Estimates for ideal, clean interfaces

formula	functional	remark	work of separation per unit area [J/m2]
R-3m TlBiTe$_2$(01-12)/R-3c FeBO$_3$(0001) junction	ML-estimated r²SCAN+rVV10	-	1.16
Cmcm VB(010) on Cmcm V2B3(111)	ML-estimated r²SCAN+rVV10	-	4.99
P6$_3$/m Nb$_3$S$_4$(10-10)/I4/mmm TiH$_2$(101) junction	ML-estimated r²SCAN+rVV10	-	1.42
Cmcm AgCuS(001) on F-43m ZnSe(111)B	ML-estimated r²SCAN+rVV10	-	1.45
I4$_1$/amd YSi$_2$(001)/P4/mbm Hf$_3$Ge$_2$(111) junction	ML-estimated r²SCAN+rVV10	-	2.97
Fm-3m LaTe(100)/Fm-3m NaCl(100) junction	ML-estimated r²SCAN+rVV10	this method failed a lab check: work of separation	0.24
I4/mcm TiSb$_2$(101)/Fm-3m Pd(100) junction	ML-estimated r²SCAN+rVV10	-	3.57
P-42$_1$c Pd$_4$S(001)/R-3c IrF$_3$(10-14) junction	ML-estimated r²SCAN+rVV10	this method failed a lab check: work of separation	2.25
I41md TaP(001) on P21212 Pd7Se4(110)	ML-estimated r²SCAN+rVV10	-	4.13
Im-3m Fe(100)/I4/mmm SnF$_4$(001) junction	ML-estimated r²SCAN+rVV10	this method failed a lab check: work of separation	0.49
Fm-3m Pb(111)/Cmcm BaZnOS(110) junction	ML-estimated r²SCAN+rVV10	this method failed a lab check: work of separation	0.85
P63/mmc TaS2(0001) on P63/mmc Zr3Al3C5(0001)	ML-estimated r²SCAN+rVV10	-	2.97